RbTlSe₃ [Cmc2₁], temperature: 300 by ML-r2SCAN+rVV10 => directionally averaged lattice thermal conductivity κl at 300 K for a monoisotopic composition (Peierls–Boltzmann equation, r2SCAN) 0.41 W m⁻¹ K⁻¹
Rb₃Sc(BO₃)₂ [P2₁/c], T/K = 300 by ML-r2SCAN meta-GGA => lattice thermal conductivity κl in the absence of isotopic disorder 0.94 W m⁻¹ K⁻¹
RhEr₃S₆ [P-1], temperature: 300 by ML-r2SCAN meta-GGA => directionally averaged lattice thermal conductivity κl at 300 K for a monoisotopic composition (Peierls–Boltzmann equation, r2SCAN) 3.4 W m⁻¹ K⁻¹
Cu₂MgSiSeS₃ [Cm] by ML-r2SCAN meta-GGA => directionally averaged lattice thermal conductivity κl at 300 K for a monoisotopic composition (Peierls–Boltzmann equation, r2SCAN) 5.5 W m⁻¹ K⁻¹
ordered Sc₀.₂₅Ga₀.₇₅N [Cm], T/K = 300 by ML-r2SCAN meta-GGA => lattice thermal conductivity κl in the absence of isotopic disorder 70 W m⁻¹ K⁻¹
CaAg(SO₄)₃ [R3c], T/K = 300 by ML-r2SCAN meta-GGA => lattice thermal conductivity κl in the absence of isotopic disorder 0.92 W m⁻¹ K⁻¹
Mg₃TlBi₆SbSe₁₄ [P2₁], T/K = 300 by ML-r2SCAN+rVV10 => lattice thermal conductivity κl in the absence of isotopic disorder 0.53 W m⁻¹ K⁻¹
Sn₂Sb₂O₆(C₂O₄) [C2/m], T/K = 300 by ML-r2SCAN meta-GGA => lattice thermal conductivity κl in the absence of isotopic disorder 1.52 W m⁻¹ K⁻¹
NaGd2OsO6 [P21/c], at 300 K by ML-r2SCAN meta-GGA => lattice thermal conductivity κl in the absence of isotopic disorder 3.3 W m⁻¹ K⁻¹
ThNF [R-3m], T/K = 300 by ML-r2SCAN meta-GGA => lattice thermal conductivity κl in the absence of isotopic disorder 8.8 W m⁻¹ K⁻¹
Be2GaVN4 [Pc], at 300 K by ML-r2SCAN meta-GGA => lattice thermal conductivity κl in the absence of isotopic disorder 44 W m⁻¹ K⁻¹
Ba₅Ca₂NbRhO₁₁ [Ibca], T/K = 300 by ML-r2SCAN meta-GGA => lattice thermal conductivity κl in the absence of isotopic disorder 2.18 W m⁻¹ K⁻¹